Predictions of a model fitted to DFT for materials that may not exist (not calculations):

At the ML-r2SCAN meta-GGA level, Mn2Pd9As [P4/mmm] shows an estimated VBM–CBM gap of 0.00 eV.
At the ML-r2SCAN meta-GGA level, a (01-12)-oriented KBiP2S6 surface [R3] (from the bulk band edges) shows an ionization potential of 6.04 eV.
According to ML-r2SCAN+rVV10, amorphous ZnO-MgO-HfO2-SnO2 (32 mol% MgO, 16 mol% HfO2 and 3 mol% SnO2, balance ZnO) (remark: a learned potential made the glass) has a mass density ρm of 5.76 g/cm^3.
At the ML-r2SCAN meta-GGA level, a (001)-oriented CaRh2Ge2 surface [P4/nmm] shows an electron work function of 2.83 eV.
According to an ML model of the study of a defect (r2SCAN, against HSE06's band edges), iron on the zirconium site (FeZr) in orthorhombic PbZrO3 (remark: further charges may be stable) has a defect formation energy for a midgap Fermi level, minimized over the allowed atomic chemical potentials of 0.08 eV.
According to ML-r2SCAN+rVV10, amorphous ZrO2/B2O3-doped In2O3 (5.8 mol% ZrO2 and 3.9 mol% B2O3) (remark: a learned potential made the glass) has a mass density ρm of 6.72 g/cm^3.
At the ML-r2SCAN meta-GGA level, a-SiO2/(Ti,Y)Ox/a-HfO2 (Ti:Y = 50:50 in the interlayer) (remark: a learned potential made the glass; this method failed a lab check; the HfO2 is largely crystalline) shows a Vth change of -0.182 V.
According to an ML model of a dielectric-dependent hybrid + spin-orbit coupling, the LaScO3/BaTiO3 heterojunction on SrZrO3(001) (remark: this method failed a lab check) has a ΔEv (first layer relative to the second layer) of -0.40 eV.
According to ML-HSE06 hybrid DFT, B4H12AuN [P4/nmm] has an estimated VBM–CBM gap of 4.12 eV.
At the ML-r2SCAN meta-GGA level, the (10-11) surface of Hf3V2Si3 [P63/mcm] shows an electron work function of 3.61 eV.
At the ML-r2SCAN meta-GGA level, amorphous H46Mg54 at 2.073 g/cm³ (remark: a learned potential made the glass) shows a low-frequency dielectric constant of 11.3.
At the ML-r2SCAN meta-GGA level, YIr2 on Ga2AsSb(001) shows an interface energy per unit area of 0.39 J/m².
At the ML-r2SCAN meta-GGA level, BaLaY2Hf14Al14 [Amm2] shows an estimated VBM–CBM gap of 0.00 eV.
According to ML-r2SCAN meta-GGA, Si3VRuAlO [F-43m] has an elastic shear modulus of 76 GPa.
At the ML-r2SCAN+U level, Mn2Sn3O8 [C2/m] shows an E_form of -1.93 eV atom⁻¹.
According to ML-r2SCAN with hybrid band edges, the GaN–a-B0.5Hf0.5O0.39N0.91 interface (remark: a learned potential made the glass; this method failed a lab check) has an electron injection barrier of 1.40 eV.